The following values are all machine-learning estimates of the named functional's results, rather than calculations or measurements. Some random noise has been added.

We report the ML-r2SCAN interface segregation energy for Se occupying one Si site at the junction of amorphous Dy2O3 and SiGe(001) (remark: an idealized interface; a learned potential made the glass) as -1.3 eV.
The ML-r2SCAN prediction for the segregation energy (negative when the best interface site is more stable than a site inside the semiconductor) of an interstitial S atom at the interface of Ti3Ir on Si(110) (remark: an idealized interface) is -2.6 eV.
Applied to the amorphous Al0.5Ca0.5O0.91N0.23/Si3Ge(001) heterointerface hosting the B_i defect (remark: an idealized interface; a learned potential made the glass), ML-r2SCAN gives the minimum segregation energy (interface minus semiconductor interior, at the most favourable site) as -3.8 eV.
The short answer is that the ML-r2SCAN segregation energy (best interface site versus semiconductor bulk, negative values favour pile-up) for an interface between NiSi2 and Ge(110) containing one Ga atom in place of a host Ge atom (remark: an idealized interface) is -0.4 eV.
The ML-r2SCAN functional places the segregation energy per atom (most stable interface position minus a position inside the semiconductor) for the HfGe/Ge(110) interface with Sn occupying one Ge site (remark: an idealized interface) at -0.46 eV.
Entry for one N atom in place of a host Si atom at the Si(111) face beneath a layer of TiAl3 (remark: an idealized interface): ML-r2SCAN dopant segregation energy = -2.1 eV.
In the ML-r2SCAN description of the Ge_Si substitutional defect at the junction of amorphous Y0.8Al0.2O1.5 and Si(001) (remark: an idealized interface; a learned potential made the glass), the best-site segregation energy (interface minus semiconductor interior) is -0.26 eV.
Note on P substituting for Si at the interface of V3Sn on Si(111) (remark: an idealized interface): segregation energy (best interface site versus semiconductor bulk, negative values favour pile-up) with ML-r2SCAN is -1.56 eV.
When the Zn_i defect sitting between the ZrSi film and the Ge(111) surface (remark: an idealized interface) is treated with ML-r2SCAN, the bulk-to-interface segregation energy is -2.40 eV.
The dopant segregation energy (positive if the dopant prefers the semiconductor interior to every interface site) obtained with ML-r2SCAN for In occupying one Si site at the interface that SiGe(001) forms with Ta2Si (remark: an idealized interface) is -0.21 eV.
Result for Li at an interstitial site where amorphous Sc0.6La0.4O1.5 meets Si(001) (remark: an idealized interface; a learned potential made the glass), ML-r2SCAN level, segregation energy (dopant energy at the best interface site minus that inside the semiconductor): -2.2 eV.
The ML-r2SCAN value of the minimum segregation energy (interface minus semiconductor interior, at the most favourable site) for one vanadium atom in an interstitial position at the interface of SiGe(110) with an overlayer of Cr3Si (remark: an idealized interface) is -3.2 eV.
Method: ML-r2SCAN; property: dopant segregation energy (best interface site relative to the semiconductor interior, negative if the interface is preferred); structure: substitutional S at an interface site in the WNi4/Si(111) stack (remark: an idealized interface); value: -2.2 eV.
In ML-r2SCAN, the interface segregation energy associated with an extra Au atom between lattice sites at the Si(001) face beneath a layer of Nb3Sn (remark: an idealized interface) is -3.1 eV.
As for Ru at an interstitial site at the interface of Si(111) with an overlayer of Pt2Ge (remark: an idealized interface), the segregation energy (negative when the best interface site is more stable than a site inside the semiconductor) with ML-r2SCAN comes out at -0.98 eV.
This section concerns an extra Al atom between lattice sites sitting between the ScPd3 film and the Si(111) surface (remark: an idealized interface), whose minimum segregation energy (interface minus semiconductor interior, at the most favourable site) in ML-r2SCAN is about -3.93 eV.
